| Compound | Space group | Method | Hole mass [m0] |
|---|---|---|---|
| AuRb<sub>3</sub>Cl<sub>2</sub> | I4/mmm, tetragonal | ML-r²SCAN+rVV10 | 1.4 |